formula, space group, method, static electronic birefringence
Ca₅La₃O₂₄Pb₄W₄, P1, ML-r²SCAN+U shifted to the HSE06 gap, 0.08
CsPt₂S₃, R-3m, ML-r²SCAN shifted to the HSE06 gap, 0.5
ZrSnSe4, Cmc21, ML-r²SCAN+rVV10 shifted to the HSE06 gap, 0.4
C₁₆H₁₀IF₃N₂O, P-1, ML-r²SCAN+rVV10 shifted to the HSE06 gap, 0.5